BaPbSiS<sub>4</sub> (P2<sub>1</sub>/m) | ML-r2SCAN+rVV10 shifted to the HSE06 gap | birefringence at long wavelengths: 0.061